Learned estimates of DFT results:

[an ML model of a learned potential] a-Ge₀.₂₄S₀.₇₆: density = 2.27 g/cm³
[ML-DFT-r2SCAN] Sc₅Ni₂Os₄ in Pbam: formation energy = -0.44 eV per atom
[ML-DFT-r2SCAN] aluminum (Al), dilute Ca impurity: heat of solution from its element = 0.26 eV
[ML-DFT-HSE06] (111) Sr₂Pt₃O₈ surface in C2/m, from the bulk band edges: ionization potential = 5.69 eV
[ML-DFT-HSE06] CaAl2O4 in Fd-3m: estimated band gap = 6.00 eV
[an ML model of a dielectric-dependent hybrid with spin–orbit coupling] interface of β-Ga₂O₃ with β-In₀.₅Al₁.₅O₃, pseudomorphic on β-Al₁.₂₅Ga₀.₇₅O₃(010) (remark: this method failed a lab check): hole barrier from the first layer into the second = 0.20 eV
[ML-DFT-r2SCAN] CsKAl₆O₄N₄ in C222: electronic permittivity = 3.39
[ML-r²SCAN with HSE06 band edges] SrO in Fm-3m, Gd on Sr's site (remark: further charges may be stable; 4f levels left out): transition level above valence band (+1/0) = 4.80 eV